intermetallic Ba₄Zn₂Al₃ [C2/m] by ML-r2SCAN => shear modulus 13.6 GPa
GdHo3Ta4O16 [I-4m2], Ta on Ho's site by ML-DD-RSH-CAM (remark: further charges may be stable; 4f levels left out) => transition level above valence band (+1/0) 5.85 eV
scandium zirconium nitride (Sc₂ZrN₂) [P-3m1] by ML-r2SCAN => plasma energy in r2SCAN 3.33 eV
strontium titanium antimonide (Sr₃Ti₂Sb₇) [Cmmm] by ML-r2SCAN => energy of formation -0.74 eV/atom
silver zinc fluoride (Ag₅Zn₂F₁₂) [C2/m] by ML-HSE06 => estimated band gap 1.58 eV
Ag₂₈Ga₇In₁₄SrZn₂ [P4/mmm] by ML-r2SCAN => energy of formation -0.03 eV/atom
strontium zinc tin oxide (SrZnSn₂O₆) [R3] by ML-r2SCAN => electronic permittivity by r2SCAN 3.94
Sc6Ni7Al16 [Fm-3m] by ML-r2SCAN => estimated band gap 0.00 eV
SrCuSbS3 [Pbam], N on S's site by ML-HSE06 (remark: further charges may be stable) => transition level above valence band (+1/0) 0.16 eV
Bi₃C₂La₇ [Cmmm] by ML-r2SCAN => energy of formation -0.75 eV/atom
Mg₂SeTe [Cm], Li_Mg defect by ML-r²SCAN+rVV10 with HSE06 band edges (remark: further charges may be stable) => transition level above valence band (0/-1) 0.81 eV
junction between Al₀.₄₃₇₅Ga₀.₅₆₂₅N and In₀.₁₈₇₅Al₀.₃₁₂₅Ga₀.₅N, coherently strained to (0001)-oriented Al₀.₅Ga₀.₅N by ML-HSE06 + spin-orbit coupling (remark: this method failed a lab check) => electron barrier from the first layer into the second -0.72 eV
CdMg₄Se₄Te (010) [Imm2], from the bulk band edges by ML-r2SCAN => ionization energy 5.95 eV
amorphous P₂Zr₂O₉/AlGaAs₂ interface by ML-r²SCAN with hybrid band edges (remark: a learned potential made the glass; this method failed a lab check) => electron barrier 1.63 eV
cesium lithium indium arsenide (Cs₂LiInAs₂) [Ibam] by ML-r²SCAN+rVV10 => mean electron mass 0.31 m_e
AuCu on H-terminated diamond(001) by ML-r2SCAN => interface energy 1.11 J/m²